The following values are all machine-learning estimates of the named functional's results, rather than calculations or measurements. Some random noise has been added.

With the surrogate HSE06 functional, the defect-defect binding energy for C (Fd-3m) with an extra Co atom between lattice sites sitting right next to the Cr interstitial (remark: all defects neutral) works out to 4.1 eV.
Modelling the Co_In substitutional defect directly beside a single Mn interstitial in InP with surrogate HSE06, one finds that the pair binding energy (energy of the isolated neutral defects minus that of the neutral pair) is 2.0 eV.
The surrogate HSE06 result for the vacancy-dopant cluster binding energy (amount by which the neutral cluster lies below all its isolated neutral parts) of a dopant-vacancy complex of composition AlB2V in silicon is 2.5 eV.
The surrogate HSE06 value of the sequential binding energy (energy with which the preformed neutral cluster holds one further neutral interstitial) for the complex formed when Fe at an interstitial site joins a dopant-vacancy complex of composition Al3V in germanium is about 2.3 eV.
The relaxed work of separation (cost per unit area of detaching the film, with the impurity on the more favourable face) that surrogate r2SCAN assigns to the La(111)/HfC(001) (rock salt structure) boundary decorated with 7.0 atoms of O per square nanometre (remark: not checked against measurements) is 1.30 J/m2.
For the neutral-pair binding energy (positive when the pair is more stable than its separate neutral parts) for the nearest-neighbour pair of a single Sb atom replacing Ge and S at an interstitial site in Ge (Fd-3m), the surrogate HSE06 value is 0.80 eV.
For the pairing energy (isolated neutral defects minus neutral pair, positive if bound) for Cr on the Ge sublattice immediately neighbouring a substitutional Ni atom in Ge, the surrogate HSE06 value is 0.80 eV.
Next is a single N atom replacing Ge in the first coordination shell of S at a site normally held by Si in SiGe, ordered as zinc blende (the real alloy is random), where surrogate HSE06 puts the neutral-pair binding energy at about 2.52 eV.
The relaxed film-substrate work of separation for the Tl(0001)/Fe2P-type Pd2Si(0001) interface with 4.8 atoms of S per square nanometre (remark: not checked against measurements), according to surrogate r2SCAN, is 0.7 J/m².
We report the surrogate r2SCAN segregation energy (negative when the best interface site is more stable than a site inside the semiconductor) for the Au_i defect at the HfGe/Si(111) interface (remark: an idealized interface) as -2.40 eV.
Within surrogate HSE06, the defect-pair binding energy (all species neutral, positive for attraction) for an interstitial Ta atom paired with a vacancy left by a missing Si atom at nearest-neighbour distance in Si (Fd-3m) comes to 3.0 eV.
With the surrogate HSE06 functional, the incremental interstitial binding energy for one Au atom in an interstitial position bound to a cluster of three B substituted next to a vacancy in silicon (remark: all defects neutral) works out to about 4.97 eV.
